Values estimated by a neural network:

| Compound | Symmetry | Functional | Poisson ratio (ν) |
|---|---|---|---|
| monoclinic O16 Ti7 Zr1 | C2/m | ML-DFT (r2SCAN) | 0.328 |
| Hf4VSc3 | I4/mmm | ML-DFT (r2SCAN) | 0.275 |
| orthorhombic Dy10 Ga10 Ge2 Sn3 | Immm | ML-DFT (r2SCAN) | 0.230 |
| tetragonal Fe3 In5 Mg2 Se10 | P42/mmc | ML-r²SCAN+rVV10 | 0.333 |
| MnSr5Ga4 | P4/mmm | ML-DFT (r2SCAN) | 0.223 |
| tetragonal Fe6 Ge1 Sc3 Si6 Y3 | I4/mmm | ML-DFT (r2SCAN) | 0.252 |
| hexagonal Ge2 Ir1 La3 Zn3 | P-62m | ML-DFT (r2SCAN) | 0.319 |
| cubic Ag1 Al1 Au1 Zn1 | F-43m | ML-DFT (r2SCAN) | 0.411 |
| KPr(SeO4)2 | Pmmn | ML-DFT (r2SCAN) | 0.278 |
| LuScPd | Pnma | ML-DFT (r2SCAN) | 0.369 |
| monoclinic Cu1 Ge9 O6 P2 Se12 | C2 | ML-r²SCAN+rVV10 | 0.276 |
| BaNi3La | C2/c | ML-DFT (r2SCAN) | 0.345 |
| trigonal Au1 B1 Ni1 Te3 Y5 | P-3m1 | ML-r²SCAN+rVV10 | 0.281 |
| rhombohedral Fe5 Pt2 | R-3m | ML-DFT (r2SCAN) | 0.360 |
| tetragonal La2 Ni1 Pd4 Zn3 | P-4m2 | ML-DFT (r2SCAN) | 0.405 |
| tetragonal Si2 V5 | P41212 | ML-DFT (r2SCAN) | 0.278 |
| orthorhombic Ni5 Sc6 Ti1 | Immm | ML-DFT (r2SCAN) | 0.308 |
| orthorhombic Gd1 Ir1 | Cmcm | ML-DFT (r2SCAN) | 0.366 |
| monoclinic magnesium tetrafluoroborate | C2/c | ML-r²SCAN+rVV10 | 0.225 |
| monoclinic Al1 Ga2 La2 | C2/m | ML-DFT (r2SCAN) | 0.256 |
| orthorhombic Ni1 Ru1 Sn1 | Pnma | ML-DFT (r2SCAN) | 0.337 |
| MnW2NbO6 | P1 | ML-r²SCAN+U | 0.336 |
| CdNb2O6 | Pc | ML-r²SCAN+U | 0.310 |
| hexagonal Sc2 Sn1 Ti3 | P63/mmc | ML-DFT (r2SCAN) | 0.264 |
| trigonal O1 P2 V6 | P-31m | ML-DFT (r2SCAN) | 0.278 |
| trigonal Al1 Ni10 Sb6 | P-31m | ML-DFT (r2SCAN) | 0.324 |
| V2Rh3Cr4 | P-3m1 | ML-DFT (r2SCAN) | 0.259 |
| trigonal Ge3 La1 Y3 | P-31m | ML-DFT (r2SCAN) | 0.247 |
| tetragonal Ag1 Mo1 Rh6 | P4/mmm | ML-DFT (r2SCAN) | 0.286 |
| orthorhombic B1 Cr2 O6 V1 | Pmmn | ML-DFT (r2SCAN) | 0.278 |
| Rb2TeO3 | C2 | ML-DFT (r2SCAN) | 0.307 |
| Ca2RuCoC | P2221 | ML-DFT (r2SCAN) | 0.303 |